{"compound": "CaPtAu2Ga4", "space_group": "R-3m", "method": "ML-r2SCAN meta-GGA", "ΔHf (incl. SOC) [eV atom⁻¹]": -0.5}
{"compound": "HgMoN2", "space_group": "P-1", "method": "ML-r2SCAN meta-GGA", "cohesive energy Ec [eV atom⁻¹]": 4.1}
{"compound": "Ac2CrVO6", "space_group": "R3, No. 146", "system": "300 K", "method": "ML-r2SCAN+U", "heat-capacity-weighted mean anharmonic linewidth relative to frequency (%)": 2.2}
{"compound": "Co2CSnO6", "space_group": "P-3m1, No. 164", "method": "ML-r2SCAN+U+rVV10", "magnetic energy difference ΔE = E_other − EFM (lowest-energy other order) [meV per magnetic atom]": -13}
{"compound": "Ba3CaO4", "space_group": "Cmmm", "method": "ML-r2SCAN meta-GGA", "frequency of the highest polar LO mode [cm^-1]": 438}
{"compound": "Ni3C2O5(OH)4", "space_group": "P31m, No. 157", "method": "ML-r2SCAN+U+rVV10", "mass density [g/cc]": 3.4}
{"compound": "Ca2ScSbO6", "space_group": "P2", "method": "ML-r2SCAN meta-GGA", "electron polaron effective mass [m_0]": 1.2}
{"compound": "TiAu5", "space_group": "P4/mmm, No. 123", "method": "ML-r2SCAN meta-GGA", "B [GPa]": 148}